Estimated by a model fitted to DFT

sphalerite ZnTe, Ag_Zn substitution next to germanium replacing a zinc atom by ML-estimated HSE06 → neutral complex dissociation energy 0.87 eV
4H-SiC, B at a site normally held by C and substitutional Al on the C site on neighbouring sites by ML-HSE06 (remark: shallow levels aren't counted) → +1/0 level, VBM-referenced 0.81 eV
hafnon, HfSiO4, one Ni atom in an interstitial position directly beside C at an interstitial site by surrogate HSE06 → binding energy for all-neutral constituents 1.35 eV
rhombohedral LaAlO3, Mn interstitial carrying total charge +2 by ML-predicted r2SCAN → diffusion barrier 1.41 eV
wurtzite AlN (space group P63mc), complex of Fe substituting for Al and Sr at a site normally held by Al at nearest-neighbour separation by ML-estimated HSE06 → association energy for Fe_Al(0) + Sr_Al(0) → Fe_Al–Sr_Al(0) 0.5 eV
antiferrodistortive SrTiO3, Cd atom occupying a Sr site paired with a Zn_Ti substitution by ML-HSE06 → complex binding energy with E_F at the conduction band's bottom -0.01 eV
baddeleyite-type HfO2, nearest-neighbor pair of an O_i interstitial and substitutional Hf on the O sublattice by ML-predicted HSE06 (remark: shallow levels aren't counted) → E(+2/0) − E_VBM 3.75 eV
θ-Al2O3 (space group C2/m), missing oxygen atom next to a lithium interstitial by ML-HSE06 → complex binding energy, v_O(-1) + Li_i(+1) → v_O–Li_i(0) 1.68 eV